Estimates, from a fitted model

Columns: ML-estimated heat of formation [eV/atom]; ML-estimated thermal conductivity [W/(cm K)]; ML-estimated bulk modulus K [GPa]; ML-estimated volume per atom [Å³ per atom]; ML-estimated elastic modulus [GPa]
bismuth arsenide (BiAs) | -0.04, 0.063, 44, 28.1, 57
CsErNi3S5 | -1.1, 0.015, 40, 21.5, 57
Ba6Pd23 | -0.41, 0.33, 100, 19.37, 100
LaO | -3.1, 0.43, 130, 17.13, 170
MgSiBr6 | -1.3, 0.009, 14, 29.9, 20
Co2MnP | -0.45, 0.22, 210, 11.18, 240
Rh0.72Os0.28 | 0.00, 1.1, 300, 13.72, 440
Si(SO3)2 | -1.8, 0.055, 24, 13.46, 54
europium tribromide (EuBr3) | -2.0, 0.011, 24, 30.1, 29
Ho5Al13 | -0.46, 0.42, 80, 19.45, 140
Cs3TeAs3Cl14 | -1.2, 0.0043, 10, 31.6, 14
tetragonal Rb2HgCl4 (I4/mmm) | -1.6, 0.0063, 15, 32.5, 13
Mn7GeO12 | -2.0, 0.042, 170, 10.29, 160
TiBRu2 | -0.68, 0.33, 290, 12.03, 380
Rb2HgW2O6 | -2.0, 0.018, 39, 18.35, 51
FeZr | -0.19, 0.46, 140, 16.30, 170
CoNbO2 | -2.0, 0.063, 190, 11.26, 200
SmB6H12 | -0.27, 0.027, 24, 9.87, 32
FeWO3 | -1.8, 0.056, 170, 10.86, 180
MoCa | 0.23, 0.36, 58, 25.3, 63
Ce2Br5 | -2.2, 0.008, 25, 31.6, 31
triclinic Sb2Ni2O7 (P-1) | -1.5, 0.09, 190, 10.75, 240
TlTi4 | -0.10, 0.053, 110, 18.08, 120
Sb2O | -0.70, 0.025, 52, 22.1, 63
CoCu | 0.07, 1.1, 150, 11.46, 160
monoclinic Cu3P11 (Cm) | -0.16, 0.062, 77, 17.88, 120
SrBa3Ge2O4 | -2.4, 0.010, 55, 22.8, 75
AgTl2S2 | -0.25, 0.0045, 28, 24.9, 28
hexagonal AgInF4 (P-6) | -2.2, 0.014, 73, 13.61, 60
Br3C | 0.00, 0.015, 9, 28.8, 12
Zn3Ga | -0.06, 0.74, 73, 15.87, 100
K1.99Rb0.01PdCl4 | -1.6, 0.013, 15, 29.2, 20